Machine-learning estimates, not calculations

Pb (111) deposited on ZrO2 (001) (tetragonal zirconia structure)
functional: ML-estimated r²SCAN+rVV10
remark: this method failed a lab check: a work of adhesion's change between two substrates
interface separation energy: 0.44 J m-2

L21 Co2FeAl (111) on a hexagonal YGa2 (0001) substrate
functional: ML-estimated r²SCAN+rVV10
work of separation per unit area: 4.12 J m-2

Pm-3m Ni3Si(100) on R-3m BaNiF6(10-10)
functional: ML-estimated r²SCAN+rVV10
remark: this method failed a lab check: work of separation
work of separation per unit area: 2.21 J m-2

hexagonal Re (0001) on a cubic Cs2PbCl6 (100) substrate
functional: ML-estimated r²SCAN+rVV10
remark: this method failed a lab check: work of separation
work of separation per unit area: 0.44 J m-2

cubic CoAl (100) on a cubic ZnSe2 (100) substrate
functional: ML-estimated r²SCAN+rVV10
remark: this method failed a lab check: work of separation
work of separation per unit area: 3.4 J m-2

orthorhombic Te2SO7 (010) on a tetragonal ThOTe (001) substrate
functional: ML-estimated r²SCAN+rVV10
work of separation per unit area: 0.2 J m-2

tetragonal Ca3BN3 (110) on a β-TeO3 (01-12) substrate
functional: ML-estimated r²SCAN+rVV10
work of separation per unit area: 2.82 J m-2

Pm-3m CuAu3(110) on Fd-3m ZnAl2O4(110)
functional: ML-estimated r²SCAN+rVV10
remark: this method failed a lab check: work of separation
work of separation per unit area: 1.36 J m-2

P4132 Nb3Al2C(100) on I4/mcm W5Si3(100)
functional: ML-estimated r²SCAN+rVV10
work of separation per unit area: 3.35 J m-2

Pm-3m SrMnO3(100) on Fd-3m C(100)
functional: ML-estimated r²SCAN+rVV10
work of separation per unit area: 4.62 J m-2

rhombohedral HgIn (10-14) on an orthorhombic BaCeO3 (001) substrate
functional: ML-estimated r²SCAN+rVV10
remark: this method failed a lab check: work of separation
work of separation per unit area: 0.92 J m-2

hexagonal Co (10-10) on a hexagonal perovskite Ba5Nb4O15 (0001) substrate
functional: ML-estimated r²SCAN+rVV10
remark: this method failed a lab check: work of separation
work of separation per unit area: 0.7 J m-2

Fm-3m ZrB12(100) on C2/c Ta6S(10-1)
functional: ML-estimated r²SCAN+rVV10
work of separation per unit area: 4.36 J m-2

hexagonal Hf (10-10) on a hexagonal Ba4Ta2O9 (0001) substrate
functional: ML-estimated r²SCAN+rVV10
remark: this method failed a lab check: work of separation
work of separation per unit area: 1.16 J m-2

fcc Cu (100) on an α-Ti2Se (110) substrate
functional: ML-estimated r²SCAN+rVV10
work of separation per unit area: 2.8 J m-2

hexagonal V2AlC (0001) on a tetragonal TaMoN (001) substrate
functional: ML-estimated r²SCAN+rVV10
work of separation per unit area: 3.21 J m-2